Every entry in this file is a machine-learned estimate of what the listed functional would return, not a calculated or measured result. Some random noise has been added.

Using ML-estimated r²SCAN, we find that the interface segregation energy for interstitial silver in the interfacial region of amorphous Al₀.₇Ca₀.₃O₁.₃₅/SiGe₃(001) (remark: an idealized interface; a learned potential made the glass) is about -1.7 eV.
For the interfacial segregation energy (energy at the preferred interface site, taking the semiconductor interior as zero) of an extra tantalum atom between lattice sites at the plane of contact between NiGe and Si(001) (remark: an idealized interface), ML-estimated r²SCAN yields -2.61 eV.
For substitutional sulfur at an interface site in the Gd₃Si₅/Ge(110) stack (remark: an idealized interface), the interfacial segregation energy at the ML-estimated r²SCAN level of theory is -4.9 eV.
In the ML-estimated r²SCAN description of an interface between amorphous Tm₀.₉Zn₀.₁O₁.₄₅ and Ge(001) containing an extra titanium atom between lattice sites (remark: an idealized interface; a learned potential made the glass), the segregation energy (minimum dopant energy over interface sites minus its energy within the semiconductor) is -7.7 eV.
For tellurium on the Si sublattice at the junction of ZrGe and Si(111) (remark: an idealized interface), we find the ML-estimated r²SCAN segregation energy (minimum dopant energy over interface sites minus its energy within the semiconductor) to be about -1.7 eV.
The ML-estimated r²SCAN prediction for the dopant segregation energy of substitutional boron on the Ge site where Ta meets Ge(111) (remark: an idealized interface) is -1.12 eV.
Here the segregation energy (negative when the best interface site is more stable than a site inside the semiconductor) for substitutional zinc on the Si site at the interface between Y and Si(001) (remark: an idealized interface) is given by ML-estimated r²SCAN as -2.1 eV.
We report the ML-estimated r²SCAN segregation energy for an extra copper atom between lattice sites at the buried interface of amorphous Nb₂O₅-covered Si(001) (remark: an idealized interface; a learned potential made the glass) as -1.17 eV.
The segregation energy per atom (most stable interface position minus a position inside the semiconductor) for antimony on a host lattice site at the Si(001) face beneath a layer of amorphous Hf₀.₆Mg₀.₄O₁.₆ (remark: an idealized interface; a learned potential made the glass), according to ML-estimated r²SCAN, is -0.4 eV.
Modelling the VGe₂ (CrSi2 type)/Si(110) interface with an interstitial hydrogen atom (remark: an idealized interface) with ML-estimated r²SCAN, one finds that the segregation energy (dopant energy at the best interface site minus that inside the semiconductor) is -0.8 eV.
At the ML-estimated r²SCAN level, the bulk-to-interface transfer energy (dopant energy at the best interface site minus that in the semiconductor) for interstitial manganese at the Si(111) face beneath a layer of Re (remark: an idealized interface) is -3.1 eV.
Checked the ML-estimated r²SCAN segregation energy per atom (most stable interface position minus a position inside the semiconductor) for a substitutional beryllium atom at the interface of Si(001) with an overlayer of amorphous Sc₀.₆La₀.₄O₁.₅ (remark: an idealized interface; a learned potential made the glass) and got about -0.5 eV.
Based on ML-estimated r²SCAN, the bulk-to-interface segregation energy for the Gd₃Si₅ (AlB2 type with ordered vacancies)/Si(110) heterointerface hosting substitutional germanium on the Si site (remark: an idealized interface) is estimated at -0.17 eV.
The ML-estimated r²SCAN bulk-to-interface transfer energy (dopant energy at the best interface site minus that in the semiconductor) for CaSi on Ge(001) with substitutional zinc at the interface (remark: an idealized interface) is -1.3 eV.
Method: ML-estimated r²SCAN; property: segregation energy per atom (most stable interface position minus a position inside the semiconductor); structure: zirconium at an interstitial site at the Ge(001) face beneath a layer of YGe (remark: an idealized interface); value: -0.97 eV.
For reference, the ML-estimated r²SCAN interfacial segregation energy (energy at the preferred interface site, taking the semiconductor interior as zero) for antimony on the Si sublattice at an interface site in the Hf₅Ge₃/Si(111) stack (remark: an idealized interface) is -0.9 eV.
